# Surrogate-model predictions for possibly hypothetical materials (not calculations)

| compound | space group | case | functional | result |
|---|---|---|---|---|
| Rb2AmTe3O12 | R-3m, rhombohedral | - | ML-DFT (r2SCAN) | conduction-band effective mass 4.5 mₑ |
| BaPdPtO6 | P312, trigonal | point defect Vac_O^{0}, O-rich chemical potentials | ML-DFT (r2SCAN) | E_f 1.17 eV |